Surrogate-model predictions for possibly hypothetical materials (not first-principles results)

DyH2I (P-3m1), (0001) surface
functional: ML-r2SCAN+rVV10
remark: 4f levels left out
ionisation energy: 5.5 eV

Sr4GeSe2 (I-42d), (116) surface plane
functional: ML-r2SCAN meta-GGA
E_surf: 0.6 J m⁻²